Estimates, from a fitted model

# ML-estimated electrical resistivity [μΩ cm]; ML-estimated melting temperature [K]
SiRu3 | 54 2000
Sn13Ni4Na3 (Pm-3n, cubic) | 43.2 800
RhBiEu | 149 1400
EuAl | 123 1200
SiTa3Ti | 74 2500
TeNiMg2 | 45.6 1100
Sc2RhC | 48.8 1700
Mg3Be4 | 8.3 1300